Approximate values: calculated results with some random noise added.

Property: E$_{bind}$ for Fermi level at the conduction band minimum (energy released on pairing); system: the vacancy-vacancy pair (V$_{O}$–V$_{O}$) in wurtzite beryllium oxide (P6$_{3}$mc) (remark: v_O–v_O(-4) may not be converged; some electrons of v_O(-4) may be the host's own; v_O(-4) has rearranged away from the named sites; v_O(-4) may not be converged; the host may rearrange around v_O(-4)); approximate HSE06 value: -2.43 eV.
Here the E$_{bind}$ for Ge$_{In}^{+1}$ + N$_{O}^{-1}$ -> (Ge$_{In}$-N$_{O}$)$^{0}$ (energy released on pairing) for the N-Ge pair (N$_{O}$–Ge$_{In}$) in bixbyite indium oxide is given by approximate HSE06 as about 0.63 eV.
If you need the E$_{bind}$ for Fermi level in the middle of the gap (energy released on pairing) for the F-As pair (F$_{N}$–As$_{N}$) in wurtzite gallium nitride (P6$_{3}$mc), approximate HSE06 gives about 0.28 eV.
Note on Bi on Ge's site next to Si on Ge's site in diamond-cubic Ge (Fd-3m): E$_{bind}$ for Fermi level at the valence band maximum (energy released on pairing) with approximate HSE06 is about 0.38 eV.
For the O-P pair (O$_{i}$–P$_{Si}$) in β-silicon nitride, the E$_{bind}$ for P$_{Si}^{+1}$ + O$_{i}^{0}$ -> (P$_{Si}$-O$_{i}$)$^{+1}$ (energy released on pairing) at the approximate r²SCAN level of theory is about 0.29 eV.
[approximate HSE06] The E$_{bind}$ for Mg$_{Cu}^{+1}$ + H$_{i}^{0}$ -> (Mg$_{Cu}$-H$_{i}$)$^{+1}$ (energy released on pairing) for the H-Mg pair (H$_{i}$–Mg$_{Cu}$) in cuprite (cuprous oxide) (remark: the host may rearrange around Mg_Cu–H_i(+1)) is about 0.91 eV.
With approximate HSE06, the E$_{bind}$ for Si$_{Hf}^{-1}$ + Zr$_{Hf}^{0}$ -> (Si$_{Hf}$-Zr$_{Hf}$)$^{-1}$ (energy released on pairing) for the Zr-Si pair (Zr$_{Hf}$–Si$_{Hf}$) in o-hafnium oxide (Pca2$_{1}$) is -0.15 eV.
In approximate HSE06, the E$_{bind}$ for C$_{O}^{+6}$ + Ga$_{Al}^{0}$ -> (C$_{O}$-Ga$_{Al}$)$^{+6}$ (energy released on pairing) associated with the Ga-C pair (Ga$_{Al}$–C$_{O}$) in alpha-alumina (remark: C_O–Ga_Al(+6) may not be converged; C_O(+6) may not be converged) is 0.5 eV.
Method: approximate r²SCAN; property: E$_{bind}$ for F$_{C}^{+1}$ + Mg$_{Si}^{-2}$ -> (F$_{C}$-Mg$_{Si}$)$^{-1}$ (energy released on pairing); structure: the Mg-F pair (Mg$_{Si}$–F$_{C}$) in 4H-silicon carbide; value: 2.82 eV.
Within the approximate HSE06 approximation, the E$_{bind}$ for Fermi level at the conduction band minimum (energy released on pairing) for the Si-Al pair (Si$_{Ga}$–Al$_{Zn}$) in IGZO (InGaZnO$_{4}$) (P2/m, an ordered alloy) takes the value -0.6 eV.
For the H-Ti pair (H$_{i}$–Ti$_{Al}$) in sapphire (alumina), the E$_{bind}$ for Ti$_{Al}^{0}$ + H$_{i}^{0}$ -> (Ti$_{Al}$-H$_{i}$)$^{0}$ (energy released on pairing) at the approximate r²SCAN level of theory is 2.8 eV.
The E$_{bind}$ for Fermi level at the valence band maximum (energy released on pairing) obtained with approximate HSE06 for the vacancy-Ta pair (V$_{Se}$–Ta$_{W}$) in 2H-tungsten diselenide is -0.39 eV.
Estimated E$_{bind}$ for Sr$_{Hf}^{-2}$ + W$_{Hf}^{0}$ -> (Sr$_{Hf}$-W$_{Hf}$)$^{-2}$ (energy released on pairing) for the W-Sr pair (W$_{Hf}$–Sr$_{Hf}$) in monoclinic hafnium oxide (approximate r²SCAN): about 0.77 eV.
Our approximate r²SCAN estimate of the E$_{bind}$ for B$_{Al}^{0}$ + Si$_{Al}^{-1}$ -> (B$_{Al}$-Si$_{Al}$)$^{-1}$ (energy released on pairing) for the Si-B pair (Si$_{Al}$–B$_{Al}$) in 2H-aluminum nitride is 0.8 eV.
If you need the E$_{bind}$ for Ge$_{La}^{+1}$ + V$_{La}^{0}$ -> (Ge$_{La}$-V$_{La}$)$^{+1}$ (energy released on pairing) for the vacancy-Ge pair (V$_{La}$–Ge$_{La}$) in hexagonal lanthanum oxide (remark: the host may rearrange around Ge_La–v_La(+1); Ge_La–v_La can rearrange into a lower defect; the host may rearrange around v_La(0)), approximate PBE0 gives 0.6 eV.
Applied to the H-vacancy pair (H$_{i}$–V$_{O}$) in beta-gallium oxide, approximate PBE0 gives the E$_{bind}$ for V$_{O}^{+2}$ + H$_{i}^{+1}$ -> (V$_{O}$-H$_{i}$)$^{+3}$ (energy released on pairing) as -0.67 eV.
